Surrogate-model predictions

HfZrO₄ (HZO) (Pc, no. 7), pair made of La incorporated on the Hf sublattice and a Zr interstitial, modeled as an ordered alloy by estimated HSE (remark: shallow levels aren't counted) => E(3−/4−) - E_VBM 5.56 eV
diamond-cubic carbon, diffusion of interstitial O, doubly negative by ML-estimated r²SCAN => migration barrier 2.52 eV